Estimated by a model fitted to DFT

With surrogate r2SCAN+rVV10, we obtain for R-3m MoB2(10-11) on P42/mnm Ti2N(110) a work of separation of 5.94 J/m². With surrogate r2SCAN+rVV10, we obtain for TiRe(110) (Pm-3m) on top of PdCoO2(0001) (R-3m) a work of separation of 6.23 J/m². With surrogate r2SCAN+rVV10, we obtain for Ir(111) (Fm-3m) on top of Pb(110) (Fm-3m) a work of separation of 2.49 J/m². Calculations on RhTe(10-11) (P63/mmc) on top of BaSi2O5(100) (Pnma) with surrogate r2SCAN+rVV10 (remark: this method failed a lab check: work of separation) yield a work of separation of 0.47 J/m².